{"formula": "ZnSiO3", "sg": "P4/nbm", "xc": "ML-DFT (r2SCAN)", "electronic part of the relative permittivity at the r²SCAN level": 2.90}
{"formula": "CaMgAlCrO5", "sg": "P1", "xc": "ML-DFT (r2SCAN)", "high-frequency dielectric constant": 3.81}
{"formula": "SrCa3Np2O10", "sg": "C2/c", "xc": "ML-DFT (r2SCAN)", "high-frequency dielectric constant": 4.20}
{"formula": "Lu2WO6", "sg": "P321", "xc": "ML-r2SCANh", "high-frequency dielectric constant": 4.22}
{"formula": "Ag2HgZnCl4", "sg": "I-42m", "xc": "ML-DFT (r2SCAN)", "high-frequency dielectric constant": 3.90}
{"formula": "BiOCl", "sg": "P4/nmm", "xc": "ML-hybrid DFT (HSE06)", "high-frequency dielectric constant": 5.36}
{"formula": "NaTiVF6", "sg": "C2/c", "xc": "ML-r2SCAN+U+rVV10 and HSE06", "high-frequency dielectric constant": 2.18}
{"formula": "ScB3N4", "sg": "Amm2", "xc": "ML-DFT (r2SCAN)", "high-frequency dielectric constant": 5.19}
{"formula": "Y6ScInSe6O6", "sg": "Cmc21", "xc": "ML-hybrid DFT (HSE06)", "high-frequency dielectric constant": 5.89}
{"formula": "C5H10CuO6", "sg": "P21", "xc": "ML-hybrid DFT (HSE06)", "high-frequency dielectric constant": 2.50}
{"formula": "FeAs2", "sg": "P41212", "xc": "ML-DFT (r2SCAN)", "electronic part of the relative permittivity at the r²SCAN level": 23.9}
{"formula": "CsY2CuSe4", "sg": "P-1", "xc": "ML-hybrid DFT (HSE06)", "high-frequency dielectric constant": 5.72}
{"formula": "Sr8Sn4WS4O15", "sg": "Pnma", "xc": "ML-DFT (r2SCAN)", "high-frequency dielectric constant": 4.29}
{"formula": "Mg6ZrO8", "sg": "Fm-3m", "xc": "ML-DFT (r2SCAN)", "high-frequency dielectric constant": 3.18}
{"formula": "NdTaO4", "sg": "I222", "xc": "ML-DFT (r2SCAN)", "electronic part of the relative permittivity at the r²SCAN level": 4.26}
{"formula": "KSbB2O6", "sg": "Cc", "xc": "ML-DFT (r2SCAN)", "high-frequency dielectric constant": 2.78}